* Ga7Te10(01-12) [R32]/Zn2SnO4(100) [Imma] [spinel (110)], fit 2: ML-r²SCAN+rVV10 with HSE06 band edges VBM of Ga7Te10 relative to Zn2SnO4 2.23 eV
* C2/c Y2MoO6(100) on Pm-3m BaSnO3(100), fit 2: ML-r²SCAN+rVV10 with HSE06 band edges VBM of Y2MoO6 relative to BaSnO3 0.55 eV
* I4/mmm Ca2ZnN2(110) on Fm-3m BaS(100): ML-r²SCAN+rVV10 with HSE06 band edges VBM of Ca2ZnN2 relative to BaS 0.99 eV
* SrF2(111) [Fm-3m]/Al2O3(0001) [R-3c]: ML-r²SCAN+rVV10 with HSE06 band edges VBM of SrF2 relative to Al2O3 -2.26 eV
* BeF2(10-10) [P3_121]/Na2HgO2(001) [I4/mmm]: ML-r²SCAN+rVV10 with HSE06 band edges VBM of BeF2 relative to Na2HgO2 -5.52 eV
* CuInSe2(110) [I-42d]/Y2MoO6(100) [C2/c]: ML-r²SCAN+rVV10 with HSE06 band edges VBM of CuInSe2 relative to Y2MoO6 2.00 eV
* Mg2Sn(110) [Fm-3m]/ZrO2(100) [Pca2_1]: ML-r²SCAN+rVV10 with HSE06 band edges VBM of Mg2Sn relative to ZrO2 4.81 eV
* Ca2V2O7(101) [P-1]/LaNbO4(110) [C2/c]: ML-r²SCAN+rVV10 with HSE06 band edges VBM of Ca2V2O7 relative to LaNbO4 -0.54 eV
* AlInN2(010) [Pmc2_1] [wurtzite (10-10)]/Bi2Se3(0001) [R-3m]: ML-r²SCAN+rVV10 with HSE06 band edges VBM of AlInN2 relative to Bi2Se3 -0.16 eV
* F-43m BP(110) on F-43m GaP(110): ML-r²SCAN+rVV10 with HSE06 band edges VBM of BP relative to GaP 0.40 eV
* SrTiO3(110) [Pm-3m]/Ba2OTe(001) [P4/nmm]: ML-r²SCAN+rVV10 with HSE06 band edges VBM of SrTiO3 relative to Ba2OTe -2.34 eV
* AgI(100) [F-43m]/RuAs2(101) [Pnnm]: ML-r²SCAN+rVV10 with HSE06 band edges VBM of AgI relative to RuAs2 -0.70 eV
* ScAlN2(010) [Pmc2_1] [wurtzite (10-10)]/ZrS2(0001) [P-3m1]: ML-r²SCAN+rVV10 with HSE06 band edges VBM of ScAlN2 relative to ZrS2 0.48 eV
* Ba2OTe(001) [P4/nmm]/TlI(010) [Cmcm]: ML-r²SCAN+rVV10 with HSE06 band edges VBM of Ba2OTe relative to TlI 0.46 eV
* Ag3AsS4(010) [Pmn2_1]/Ag2ZnSiS4(010) [Pc]: ML-r²SCAN+rVV10 with HSE06 band edges VBM of Ag3AsS4 relative to Ag2ZnSiS4 0.30 eV
* Imma NiFe2O4(010) [spinel (110)] on Pmna PdP2O6(010): ML-r²SCAN+rVV10 with HSE06 band edges VBM of NiFe2O4 relative to PdP2O6 0.63 eV